Estimated by a model fitted to DFT

ML-estimated HSE06 predicts that the first-neighbour pair formed by Cl occupying one C site and the O_C substitutional defect in 4H-SiC (remark: shallow levels aren't counted) has a thermodynamic charge transition level (+3/+2) from the valence band of 1.92 eV.